Note: every value here is a machine-learned estimate of the named method's result; none was calculated or measured. Some random noise has been added.

Method: surrogate hybrid DFT (HSE06); property: Eb for neutral pair from neutral constituents (energy released on pairing); structure: the Zr-Sn pair (Zr(i)–Sn(Ge)) in diamond-cubic germanium (#227); value: 0.4 eV.
Applied to S on the Ge site adjacent to W on the Si site in zinc-blende SiGe (an ordered alloy), surrogate hybrid DFT (HSE06) gives the association energy (energy cost of separating the pair) for neutral defects as 2.1 eV.
The neutral-interstitial binding energy for the defect in diamond cubic Si (Fd-3m) made by adding the Co interstitial to a complex of one vacancy and two B on adjoining lattice sites, according to surrogate hybrid DFT (HSE06), is about 3.3 eV.
The surrogate hybrid DFT (HSE06) result for the stepwise interstitial binding energy of one Au atom in an interstitial position attached to a monovacancy with two Mg substituted in its first shell in α-germanium (remark: all defects neutral) is 3.15 eV.
Entry for a Mo–Ta defect pair (Mo(i)–Ta(i)) in diamond-cubic Ge (Fd-3m): surrogate hybrid DFT (HSE06) pair binding energy (neutral pair from neutral constituents, positive = bound) = 1.4 eV.
[surrogate hybrid DFT (HSE06)] The binding energy Eb (positive if bound) for neutral defects for a vanadium interstitial defect neighboring substitutional Li on the Si site in zinc-blende Si0.5Ge0.5 (an ordered alloy) is 2.4 eV.
At the surrogate hybrid DFT (HSE06) level, the binding energy Eb for neutral pair from neutral constituents (positive means attraction) for the palladium-nickel pair (Pdᵢ–Ni(Ge)) in diamond-cubic Ge (Fd3̄m) is 1.1 eV.
For a B atom occupying a Ge lattice site paired with a S atom occupying a Ge lattice site in zinc-blende Si0.5Ge0.5 (an ordered alloy), the surrogate hybrid DFT (HSE06) pair binding energy for neutral pair from neutral constituents (energy released on pairing) is 1.42 eV.
For the binding energy (positive if they attract) (between neutral defects) for Br on Ge's site next to interstitial Zr in zinc-blende SiGe (F-43m, an ordered alloy), the surrogate hybrid DFT (HSE06) value is about 2.42 eV.
Q: What is the surrogate hybrid DFT (HSE06) binding energy (positive if they attract) (between neutral defects) for Sn on Ge's site next to interstitial Hf in diamond-cubic Ge (Fd-3m)? A: 0.4 eV.
Surrogate hybrid DFT (HSE06) interstitial-to-cluster binding energy for the complex formed when a single Pd interstitial joins a cluster of three Si substituted next to a vacancy in α-Ge (remark: all defects neutral): about 3.8 eV.
